Surrogate-model predictions

cubic BaS (100) grown on rhombohedral NaRhO2 (10-14) / ML-r2SCAN+rVV10 / work per unit area to separate the interface into two free surfaces 0.8 J m-2
orthorhombic Ca3SiO (100) grown on tetragonal PdS (110) / ML-r2SCAN+rVV10 / work per unit area to separate the interface into two free surfaces 2.3 J m-2
rhombohedral Ni3C (10-14) grown on tetragonal NbTe4 (110) / ML-r2SCAN+rVV10 / work per unit area to separate the interface into two free surfaces 2.3 J m-2
orthorhombic VB (001) grown on fcc Pd (110) / ML-r2SCAN+rVV10 / work per unit area to separate the interface into two free surfaces 5.3 J m-2
tetragonal BaSe3 (100) grown on trigonal BaMg2Bi2 (0001) / ML-r2SCAN+rVV10 / work per unit area to separate the interface into two free surfaces 0.8 J m-2
K (110) deposited on Al-terminated AlB2 (0001) / ML-r2SCAN+rVV10 (remark: this method has passed no lab check, and failed one on pairs that react) / reversible work per unit area to separate the interface into two free surfaces 0.8 J m-2
tetragonal FeNi (001) grown on half-Heusler LiZnN (110) / ML-r2SCAN+rVV10 (remark: this method failed a lab check: work of separation) / work per unit area to separate the interface into two free surfaces 2.8 J m-2
tetragonal TiAl (110) grown on pyrite-type PdSb2 (100) / ML-r2SCAN+rVV10 / work per unit area to separate the interface into two free surfaces 2.1 J m-2
scheelite-type HfGeO4 (112) grown on tetragonal AgAuF4 (110) / ML-r2SCAN+rVV10 / work per unit area to separate the interface into two free surfaces 0.7 J m-2
hexagonal Tb (0001) grown on C49 ZrSi2 (010) / ML-r2SCAN+rVV10 / work per unit area to separate the interface into two free surfaces 3.6 J m-2
tetragonal BaTe2 (101) grown on rhombohedral RbTmS2 (0001) / ML-r2SCAN+rVV10 / work per unit area to separate the interface into two free surfaces 0.4 J m-2
cubic TiRu (100) grown on 1T-PtTe2 (0001) / ML-r2SCAN+rVV10 / work per unit area to separate the interface into two free surfaces 2.2 J m-2